Estimates, from a fitted model

compound | ML-estimated dielectric constant
MgSr₃O₄ | 13.3
Nb₄CaS₁₁ | 25.1
CrLuSe₃ | 16.6
Ba₅Sb₂Ta₂O₁₅ | 21.1
Ca3LaNb3O12 | 34.1
CdGeNa₂O₄ | 7.6
Pr2CoReO6 | 19.5
ZnTl₂Mg₂Sr₄O₁₀ | 14.9
BeGeAs₂ | 11.9
NiCa₂Si₂O₇ | 11.4
KSiSN | 8.3
Si0.9476Ge0.0824Te | 29.7
LaBa₃As₃O₁₂ | 12.6
Sn₂ZnCa₂O₇ | 15.9
CeTe₀.₃Ti₀.₇TaO₆ | 41.0
La₂Sr₅O₈ | 22.1
Zn₂ErO₅ | 11.4
Rb₀.₆K₀.₄Br (Fm3̄m) | 4.88
Nb₃NdSr₃Te₁₂ | 21.9
SrZr₀.₆₈Ti₀.₃₂O₃ | 71
InV₂ErB₂O₁₁ | 10.0
BiAl3(FeO3)4 | 23.7
Cd0.87Zn0.13As2 (I4122) | 17.2
Eu2ZnSi2O7 | 9.0
Mn₄BaGe₅O₁₅ | 11.0
LuFeSeO₆ | 13.6
Be₀.₂₃Mg₀.₇₇O | 9.7
Ba₁.₉₀₀₈Sr₀.₀₁₉₂Nd₀.₀₄Ce₀.₀₄MgGe₂O₇ | 8.8
Ta₄SrBa₄S₁₅ | 34.9
TaZrTbO₆ | 26.6
BiCa₄Sb₃O₁₀ | 12.9
La₆Ni₃O₁₃Zn | 27.3